Surrogate-model predictions

* wurtzite BeO, nearest-neighbor pair of substitutional Mg on the Be sublattice and As at a Be site: ML-HSE06 (remark: shallow levels aren't counted) thermodynamic charge transition level (+1/-1) from the valence band 5.83 eV
* cubic InP in F-43m, B_In-Sb_In complex: estimated HSE06 (remark: shallow levels aren't counted) transition level above valence band (+2/+1) 0.78 eV
* Si2N2O in Cmc21, one Te atom in place of a host N atom as a nearest neighbour of one Be atom in place of a host Si atom: surrogate HSE06 (remark: shallow levels aren't counted) transition level above valence band (+2/+1) 0.76 eV
* 4H-SiC, nearest-neighbour pair of Be occupying one Si site and a single Sr atom replacing Si: estimated HSE06 (remark: shallow levels aren't counted) transition level for -1/-2 relative to the VBM 1.46 eV